Task: estimate the ML-r²SCAN+rVV10 result for a (110)-oriented surface of zirconium(IV) carbonate (Zr(CO3)2) (Amm2).
Answer: IP 7.9 eV

Task: estimate the ML-r²SCAN+rVV10 result for Ga2Si2O7 (11-1) (C2/c).
Answer: IP 8.4 eV

Q: What does ML-r²SCAN+D4 give for the (0001) surface of Sc2S3 (R-3m)?
A: The IP is 7.3 eV.

Task: estimate the ML-r²SCAN result for NaTbSe2 (001) (I4_1/amd) (remark: 4f levels left out).
Answer: IP 5.1 eV

Q: What does ML-r²SCAN+rVV10 give for Rb6OBr4 (11-20) (R-3c)?
A: The IP is 3.3 eV.

Q: What does ML-r²SCAN+rVV10 give for the (10-14) surface of CdTiO3 (R-3)?
A: The IP is 6.9 eV.

Q: What does ML-r²SCAN give for Mg9Ti3Ru2O19 (110) (C2/c)?
A: The IP is 4.0 eV.

Task: estimate the ML-r²SCAN result for La4Au2O9 (102) (P-42_1c).
Answer: IP 5.0 eV

Task: estimate the ML-r²SCAN result for Cr2TiS4 (20-1) (Cm).
Answer: IP 5.1 eV

Task: estimate the ML-r²SCAN+rVV10 result for AcTl11Ge3Te9S4 (112) (Cmcm).
Answer: IP 4.7 eV

Q: What does ML-r²SCAN give for BaAgTe2 (001) (C2/c)?
A: The IP is 4.5 eV.

Q: What does ML-r²SCAN give for ordered Na0.5Li0.5VMoO6 (010) (P1)?
A: The IP is 7.7 eV.